formula	symmetry	theory	plasma frequency [eV]
BeMo<sub>2</sub>CN<sub>2</sub>	R3m	ML-r2SCAN meta-GGA	2.3
CaMn<sub>3</sub>Cu<sub>2</sub>	P-31m	ML-r2SCAN meta-GGA	2.6